Estimates, from a fitted model

# ML-estimated in-plane lattice constant [Å]; ML-estimated Debye temperature θ_D [kelvin]; ML-estimated bulk modulus [GPa]; ML-estimated melting point [kelvin]; ML-estimated average atomic volume [Å³]
Ho3AlSb (#221), 5.304 260 67 1836 26.2
PrAu2Ni9 (#194), 4.996 320 157 1545 13.41
Na2Be3SnAs4 (#164), 3.932 300 47.1 1253 19.74
RbBi4Cl13 (#87), 9.79 150 19.0 631 28.4
InPb0.03Bi0.97 (P4/nmm), 5.311 120 38.5 401 29.9
FeGe2Ni4Y2 (#139), 6.35 340 123 1457 15.52
Cr3SiNi (#198), 5.826 520 170 1574 12.04
Li0.0875K0.2625CoO2 (#166), 5.774 380 73 1323 12.01
La3V2O6 (#139), 3.954 400 130 2235 13.79
YRe3NiGe (#191), 5.987 320 206 1988 16.22
Ba2HgN2 (I4/mmm), 4.132 200 45.8 1203 24.6
K2Ge3O8 (#100), 7.98 420 75 1292 14.08
Rb2SnI2.65Cl3.35 (#225), 10.57 120 11.8 714 35.2
Lu0.85Nb0.15Cu2 (#194), 6.55 260 106 1257 16.12
LiAl0.67Zn0.33 (Fd-3m), 7.19 480 47.2 887 15.76
Mn0.8Si0.2Ru2Sn (#225), 6.72 370 193 1818 15.03